Machine-learning estimates for real and hypothetical materials.

LaIn3S6 (space group P21/m); ML-r2SCAN+rVV10; average lattice thermal conductivity κ_L at 300 K without isotope scattering (Boltzmann transport equation, r2SCAN) 1.50 W m⁻¹ K⁻¹
Mg2As3PSe3 (space group Cm), at 300 K; ML-r2SCAN+rVV10; κ_L (isotopically pure) 5.4 W m⁻¹ K⁻¹